Crystal	Space group	System	Functional	Remark	Result
monoclinic KZnBH4Cl2	P21/m	-	ML-HSE06	-	estimated E$_g$ 6.58 eV
Bi2Ti3S9	P63/m	(0001) surface	ML-r2SCAN+rVV10	-	VBM depth below vacuum 5.41 eV
PdTe$_2$/1L-PbI$_2$ junction	-	-	ML-r2SCAN+rVV10 with HSE06 band edges	this method failed a lab check	n-type barrier height 0.51 eV
TiTa$_2$Nb$_2$Ni$_{14}$Te	I4mm, no. 107	(112) face	an ML model of the study of adsorption in HSE06 (starting from r2SCAN+rVV10's structures)	-	S adsorption energy (HSE06) -2.53 eV
TaC(100) deposited on CdSiAs$_2$(110)	-	-	ML-r2SCAN+rVV10	this method failed a lab check	W$_{sep}$ 1.00 J/m²
Sr$_6$TiO$_8$	Fm-3m, no. 225	substitutional Nb impurity at the Ti site	ML-HSE06	further charges may be stable	ε(+1/0) − E$_v$ 4.07 eV
amorphous Hf93Al7 oxynitride with 64% N	-	-	ML-r2SCAN+rVV10	a learned potential made the glass	E 170 GPa
Co$_7$B$_3$	P6$_3$mc, no. 186	(11-22) face	ML-r²SCAN	-	surface energy γ 2.66 J/m²